The (100) surface of Nd4N2Te3 in Pnma (from the bulk band edges) was studied in ML-r2SCAN+rVV10 (remark: 4f levels left out), where its ionization potential (IP) equals 4.64 eV.

The (001) facet of tetragonal Mg$_{3}$OSe$_{2}$ in I$\bar{4}$m2 was studied in ML-r2SCAN+rVV10, where its ionization potential (IP) equals 5.87 eV.

Within ML-r2SCAN, the (10-11) surface of LiTmS2 in R-3m (from the bulk band edges) (remark: 4f levels left out) is found to have an ionization potential (IP) of 5.72 eV.

The (011) surface of RbH2 in P21/c was studied in ML-r2SCAN+rVV10, where its surface energy per unit area equals 0.24 J/m2.

Within ML-r2SCAN, the (110) facet of orthorhombic CuGaTe$_{4}$Zn$_{2}$ in P222$_{1}$ is found to have a surface energy per unit area of 0.33 J/m2.

Within ML-HSE06, amorphous germanium-arsenic-tellurium (19 at.% Ge, 20 at.% As and 61 at.% Te) (remark: a learned potential made the glass) is found to have an estimated energy gap excluding band tails of 1.33 eV.

Within ML-r2SCAN, rhombohedral ordered Zn$_{0.25}$Mg$_{0.75}$CO$_{3}$ in R32 (300 K) is found to have an isotopically pure lattice thermal conductivity of 4.7 W/m·K.

MgF$_{2}$(100) covered by ZrTe$_{3}$(001) was studied in ML-r2SCAN+rVV10 with HSE06 band edges (remark: this method failed a lab check), where its Schottky barrier to the conduction band equals 3.18 eV.